This document contains no calculations or measurements, only machine-learned estimates of what each named method would give. Some random noise has been added.

The ML-predicted HSE06 data give the pairing energy (isolated neutral defects minus neutral pair, positive if bound) for a complex of the Li adatom and the Cl_S substitutional defect at nearest-neighbour separation in monolayer WS2 as about 0.85 eV.
The predicted defect-defect binding energy for one Pd atom in an interstitial position with one Zn atom in an interstitial position as its nearest neighbour in diamond (remark: all defects neutral), using ML-predicted HSE06, is about 3.6 eV.
The ML-predicted HSE06 value of the binding energy (neutral pair relative to its separate neutral parts, positive if bound) for the S-on-As substitution and interstitial vanadium on neighbouring sites in zinc-blende AlAs is 0.54 eV.
The pairing energy (isolated neutral defects minus neutral pair, positive if bound) that ML-predicted HSE06 assigns to the first-neighbour pair formed by Sb substituting for C and one Sc atom in an interstitial position in 3C-SiC is 0.1 eV.
In ML-predicted HSE06, the defect-defect binding energy associated with interstitial Hf with an interstitial Ag atom as its nearest neighbour in zinc-blende AlAs (remark: all defects neutral) is about 0.42 eV.
For a defect pair in monolayer WS2 with the F_S substitutional defect next to a single F adatom, the binding energy (energy released when two neutral defects form a neutral pair) expected from ML-predicted HSE06 is 2.0 eV.
Turning to the nearest-neighbour pair of an extra B atom between lattice sites and As occupying one O site in La2O3 (P-3m1), the ML-predicted HSE06 complex binding energy (sum of the two neutral formation energies minus that of the neutral pair) amounts to 4.9 eV.
For the pair stabilization energy (energy saved by combining two neutral defects into a neutral complex) of the first-neighbour pair formed by the La_In substitutional defect and interstitial Ni in InGaAs2 (P-4m2), ML-predicted HSE06 yields 0.2 eV.
Evaluating the defect-defect binding energy for an adsorbed Hf atom directly beside the As-on-Se substitution in monolayer WSe2 (remark: all defects neutral) with ML-predicted HSE06 gives 0.9 eV.
